Approximate values from a learned model for real and hypothetical materials.

Calculations on ZrSiS(001) [P4/nmm] with a CuAu(101) [P4/mmm] overlayer with ML-r²SCAN+rVV10 yield a contact potential of 0.3 eV.
With ML-r²SCAN, we obtain for Rh3Mn2Ga in P4/mmm (remark: probably metallic, and in good metals electrons carry most of the heat) a minimum lattice thermal conductivity of 1.1 W/(m K).